Ir4Zr (space group I4/m) by ML-r²SCAN → transverse sound velocity 2.82 km/s
La3AlIn2 (space group P4/mmm) by ML-r²SCAN → transverse sound velocity 1.99 km/s